To the reader: each result here is what a machine-learned model estimates the named functional would give, not a calculation or measurement. Some random noise has been added.

We report the ML-predicted HSE06 binding energy (energy released when two neutral defects form a neutral pair) for a complex of Sb substituting for Ge and one Pd atom in place of a host Si atom at nearest-neighbour separation in SiGe, ordered as zinc blende (the real alloy is random) as about 2.0 eV.
The pairing energy (isolated neutral defects minus neutral pair, positive if bound) obtained with ML-predicted HSE06 for the S interstitial as a nearest neighbour of a single S interstitial in SiGe, ordered as zinc blende (the real alloy is random) is about 0.7 eV.
Property: overall cluster binding energy (all species neutral, positive when more stable than the fully separated parts); system: a monovacancy with two S and one N substituted in its first shell in Ge; ML-predicted HSE06 value: about 6.04 eV.
We consider the Na interstitial held at the vacancy-centred Be4V cluster in germanium (remark: all defects neutral), for which the ML-predicted HSE06 interstitial-to-cluster binding energy is 2.6 eV.
Next is the B2C2V cluster in Ge (remark: all defects neutral), where ML-predicted HSE06 puts the total vacancy-dopant binding energy at 0.84 eV.
ML-predicted HSE06 | an extra Pd atom between lattice sites directly beside a single Au interstitial in Ge | pair dissociation energy (energy needed to split the neutral pair into isolated neutral defects) | about 0.6 eV
Density functional theory with ML-predicted HSE06 puts the binding energy of the added interstitial for silicon containing the Al interstitial attached to a vacancy decorated with three Bi on adjacent substitutional sites (remark: all defects neutral) at about 2.50 eV.
In this work, the attachment energy (one extra neutral interstitial joining a neutral cluster, positive if bound) for the C interstitial held at a vacant site bordered by one Zn in substitutional positions in silicon at the ML-predicted HSE06 level is 5.4 eV.
With exchange and correlation described by ML-predicted HSE06, the attachment energy (one extra neutral interstitial joining a neutral cluster, positive if bound) for Ge containing interstitial Ni attached to the In2V cluster is 1.53 eV.
With exchange and correlation described by ML-predicted HSE06, the pair binding strength (energy by which the neutral pair lies below its separate neutral constituents) for a defect pair in SiGe, ordered as zinc blende (the real alloy is random) with a single Sc interstitial next to an extra Li atom between lattice sites is 0.96 eV.
Result for an interstitial Ni atom in the first coordination shell of O on a host lattice site in Si, ML-predicted HSE06 level, binding energy (cost of moving the two defects far apart, all species neutral): about 1.94 eV.
Method: ML-predicted HSE06; property: binding energy (separated minus paired, all defects neutral); structure: the first-neighbour pair formed by As at a site normally held by Ge and interstitial Na in SiGe, ordered as zinc blende (the real alloy is random); value: 0.01 eV.
According to ML-predicted HSE06, the binding energy (drop in energy from two distant neutral defects to one neutral pair) for a complex of the Zn_i defect and an extra Cu atom between lattice sites at nearest-neighbour separation in SiGe, ordered as zinc blende (the real alloy is random) equals about 0.3 eV.
Using ML-predicted HSE06, we find that the sequential binding energy (energy with which the preformed neutral cluster holds one further neutral interstitial) for a single Cu interstitial held at the TeV cluster in germanium is 3.0 eV.
Density functional theory with ML-predicted HSE06 puts the association energy (energy released on pairing, with all species neutral) for Li occupying one Si site and vanadium on the Si sublattice on neighbouring sites in SiGe at 1.0 eV.
At the ML-predicted HSE06 level, the stepwise interstitial binding energy for a complex of one vacancy and two Ga on adjoining lattice sites in germanium after capturing an interstitial Ti atom (remark: all defects neutral) is about 2.8 eV.
Evaluating the binding energy (drop in energy from two distant neutral defects to one neutral pair) for silicon containing a substitutional Br atom and Cl substituting for Si as nearest neighbours with ML-predicted HSE06 gives 2.7 eV.
